Surrogate-model predictions

Na (110) [Im-3m] grown on Ag2SeO4 (111) [Fddd] / ML-predicted r2SCAN+rVV10 (remark: this method failed a lab check: work of separation) / work of separation W_sep 1.38 J/m²
Zr (10-11) [P6_3/mmc] grown on RuB2 (001) [Pmmn] / ML-predicted r2SCAN+rVV10 / work of separation W_sep 5.12 J/m²
P-421c Pd4S(100) on Fm-3m Rb2Se(110) / ML-predicted r2SCAN+rVV10 (remark: this method failed a lab check: work of separation) / work of separation W_sep 1.07 J/m²
Ta2AlC (0001) [P6_3/mmc] grown on Cu3VS4 (110) [P-43m] / ML-predicted r2SCAN+rVV10 (remark: this method failed a lab check: work of separation) / work of separation W_sep 2.43 J/m²
Os (10-11) [P6_3/mmc] grown on YPt2 (111) [Fd-3m] / ML-predicted r2SCAN+rVV10 / work of separation W_sep 4.4 J/m²
YGa2 (0001) [P6/mmm] grown on SiO2 (001) [P4_12_12] / ML-predicted r2SCAN+rVV10 (remark: this method failed a lab check: work of separation) / work of separation W_sep 2.89 J/m²
V8N (110) [P4_2/mnm] grown on MgH2 (110) [P4_2/mnm] / ML-predicted r2SCAN+rVV10 (remark: this method failed a lab check: work of separation) / work of separation W_sep 2.6 J/m²
LaGa2 (0001) [P6/mmm] grown on CaAgAs (10-10) [P-62m] / ML-predicted r2SCAN+rVV10 (remark: this method failed a lab check: work of separation) / work of separation W_sep 2.34 J/m²
BaAu2P4 (001) [Fddd] grown on YOF (0001) [R-3m] / ML-predicted r2SCAN+rVV10 / work of separation W_sep 0.29 J/m²
Pm-3m Pd3Sn(111) on Fm-3m Ag(111) / ML-predicted r2SCAN+rVV10 / work of separation W_sep 2.61 J/m²
CdSe (110) [F-43m] grown on InGaSb2 (100) [P-4m2] [zincblende (110)] / ML-predicted r2SCAN+rVV10 / work of separation W_sep 1 J/m²
P4/mbm V3B2(100) on Pm-3m ZrRh3(110) / ML-predicted r2SCAN+rVV10 / work of separation W_sep 5.73 J/m²
WC (10-10) [P-6m2] grown on ZnF2 (110) [P4_2/mnm] / ML-predicted r2SCAN+rVV10 (remark: this method failed a lab check: work of separation) / work of separation W_sep 0.8 J/m²
I222 Ag2BaSnS4(001) on P21/m Zn3Mo2O9(101) / ML-predicted r2SCAN+rVV10 / work of separation W_sep 0.54 J/m²
Pm-3m NiAl(110) on I4/mmm Th2N2Te(101) / ML-predicted r2SCAN+rVV10 (remark: this method failed a lab check: work of separation) / work of separation W_sep 1.16 J/m²
Fd-3m LiZn(100) on I4/mmm Gd2BiO2(001) / ML-predicted r2SCAN+rVV10 / work of separation W_sep 1.79 J/m²
HfW2 (100) [Fd-3m] grown on GeAsSe (001) [Pnna] / ML-predicted r2SCAN+rVV10 (remark: this method failed a lab check: work of separation) / work of separation W_sep 3.1 J/m²
P4/mmm Ca3BN3(110) on P42/mbc SeO2(100) / ML-predicted r2SCAN+rVV10 / work of separation W_sep 1 J/m²
Pt2Ge3 (100) [Pnma] grown on Pt5Se4 (001) [P2_1/c] / ML-predicted r2SCAN+rVV10 / work of separation W_sep 1.64 J/m²
P6/mmm TiB2(10-12) on I-43m Li3NbO4(100) / ML-predicted r2SCAN+rVV10 (remark: this method failed a lab check: work of separation) / work of separation W_sep 1.88 J/m²
Pm-3m RuAl(111) on Pm-3m LaCd(111) / ML-predicted r2SCAN+rVV10 / work of separation W_sep 3.76 J/m²
PbI2 (0001) [P6_3mc] [4H polytype] grown on PrNbO4 (22-1) [C2/c] / ML-predicted r2SCAN+rVV10 / work of separation W_sep 0.34 J/m²
MgSiAs2 (001) [I-42d] grown on PdSe2 (001) [Pbca] / ML-predicted r2SCAN+rVV10 / work of separation W_sep 0.82 J/m²
Im-3m Na(110) on Cmc21 MoP2(021) / ML-predicted r2SCAN+rVV10 / work of separation W_sep 1.22 J/m²
I4/mcm Fe2B(101) on P-6m2 ZrTe(11-20) / ML-predicted r2SCAN+rVV10 / work of separation W_sep 2.41 J/m²
TiO2 (101) [I4_1/amd] grown on HfS2 (0001) [P-3m1] / ML-predicted r2SCAN+rVV10 / work of separation W_sep 0.27 J/m²
TlF (100) [Pbcm] grown on SrCu2O2 (100) [I4_1/amd] / ML-predicted r2SCAN+rVV10 / work of separation W_sep 0.51 J/m²
In (101) [I4/mmm] grown on Th3N4 (01-15) [R-3m] / ML-predicted r2SCAN+rVV10 (remark: this method failed a lab check: work of separation) / work of separation W_sep 0.85 J/m²
Mo (111) [Im-3m] grown on Hf5Si3 (0001) [P6_3/mcm] / ML-predicted r2SCAN+rVV10 / work of separation W_sep 5.27 J/m²
Fm-3m Cu(111) on Cmc21 MoP2(010) / ML-predicted r2SCAN+rVV10 / work of separation W_sep 2.11 J/m²
P4/mbm Hf3Si2(110) on P63/mmc MnSb(10-10) / ML-predicted r2SCAN+rVV10 / work of separation W_sep 2.86 J/m²
YPt2 (110) [Fd-3m] grown on HfB12 (100) [Fm-3m] / ML-predicted r2SCAN+rVV10 / work of separation W_sep 3.57 J/m²